compound & space group & case & functional & remark & result \\
\hline
Ba2HgSe5 & Pnma & - & ML-r2SCAN and r2SCAN+rVV10 & - & static εr 13.1 \\
Y6RhO12 & R-3 & - & ML-HSE06 & - & optical permittivity ε_opt 5.50 \\
YIr/β-Ga2O3(010) interface & - & - & ML-r2SCAN with HSE06 band edges & this method failed a lab check & Schottky barrier to the conduction band 0.14 eV \\
Ba2CaS3 & Immm & - & ML-r2SCAN+rVV10 & - & predicted band gap 2.41 eV \\
ScNbO4 & Pnc2 & - & ML-r2SCAN+U & - & G 73 GPa \\
Ni2MoO4 & C2/c & (11-1) surface, from the bulk band edges & ML-r2SCAN+rVV10 & - & ionisation energy 4.89 eV \\
AgSrBSe3(5 1 -2) surface & Cm & - & ML-r2SCAN+rVV10 & - & surface energy γ 0.43 J/m² \\
amorphous N59Ta32Al9 oxide & - & - & ML-r2SCAN+rVV10 & a learned potential made the glass & modulus of elasticity in tension 59 GPa \\
HgTiO3 & P21/c & Mg at the Ti position & ML-r2SCAN with HSE06 band edges & further charges may be stable & (0/1-) level relative to the valence band maximum 0.70 eV \\
Po4SiO10 & R-3m & - & ML-r²SCAN & - & electron effective mass m* 0.65 m₀ \\
Si0.61Al0.21Ge0.18O1.9 glass & - & - & ML-r²SCAN & a learned potential made the glass & dielectric constant κ (static) 4.66 \\
crystalline PtRu–a-ZrO2 interface, with 2 interfacial O atoms per nm² & - & - & ML-r²SCAN & a learned potential made the glass & rigid work of separation 1.92 J/m² \\
FeAsO4 & Fd-3m & - & ML-r2SCAN+U & without LO-TO splitting & highest-frequency Γ mode without LO–TO splitting 941 1/cm \\
RhSn2/CdSe(000-1) interface & - & - & ML-r2SCAN with HSE06 band edges & this method failed a lab check & Schottky barrier to the conduction band 0.12 eV \\
amorphous Zr98H2 at 2.188 g/cm³ & - & - & ML-r2SCAN+rVV10 & a learned potential made the glass & modulus of elasticity in tension 67 GPa \\
HgW2Se2S2 & Pm & - & ML-r²SCAN & - & mh 0.68 m₀ \\
ordered In0.75Ga0.25P & P-43m & Mg at the In position & ML-HSE06 & further charges may be stable & (0/1-) level relative to the valence band maximum 0.05 eV \\
CoAuBi & F-43m & - & ML-r²SCAN & - & bulk modulus B0 91 GPa \\
Al3Zn2Ga3N6O2 & P-1 & - & ML-r²SCAN & - & electron effective mass m* 0.275 m₀ \\
MoRe–a-ZrO2 interface & - & - & ML-r²SCAN & a learned potential made the glass; this method failed a lab check & Φm,eff 4.08 eV \\
scheelite-structured CaWO4(112) covered by RuAl(110) & - & - & ML-r2SCAN+rVV10 with HSE06 band edges & - & Schottky barrier to the conduction band 1.36 eV \\
amorphous C20H31Si40N9 at 2.450 g/cm³ & - & - & ML-r²SCAN & a learned potential made the glass & dielectric constant κ (static) 9.3 \\
TiS2 contact to single-layer GaTe & - & - & ML-r2SCAN+rVV10 & - & unrelaxed W_sep 0.24 J/m² \\
CrB-structured YSi(010) covered by Cu(111) & - & - & ML-r2SCAN+rVV10 & this method failed a lab check & ideal work of separation (W_sep) 2.36 J/m² \\
amorphous SiO2/HfO2 interface modified by an oxide layer of 75 at.% Bi and 25 at.% Sr on a cation basis & - & - & ML-r²SCAN & a learned potential made the glass; this method failed a lab check; the HfO2 is largely crystalline & ΔVth -0.902 V \\
GeSeCl2(0 1 0) surface & Pna21 & - & ML-r²SCAN & - & surface energy γ 0.03 J/m² \\
Tl2HfI2Br4 & C2/m & - & ML-r2SCAN+rVV10 & - & electron effective mass m* 1.36 m₀ \\
CoCu3(20-21) surface & P-6m2 & - & ML-r²SCAN & - & vacuum work function 4.65 eV \\
InP/In0.75Al0.25As0.25P0.75 on GaAs(001) & - & - & ML-HSE06+SOC & this method failed a lab check & CBO (In0.75Al0.25As0.25P0.75 − InP) 0.26 eV \\
BaPd2Sn2 & P21/m & - & ML-r²SCAN & - & bulk modulus B0 73 GPa \\
VPd3/GaN(10-10) interface & - & - & ML-r2SCAN with HSE06 band edges & this method failed a lab check & Schottky barrier to the conduction band 0.90 eV \\
WSi2(101) on a KZnF3(100) substrate & - & - & ML-r2SCAN+rVV10 with HSE06 band edges & this method failed a lab check & Schottky barrier to the conduction band 2.67 eV \\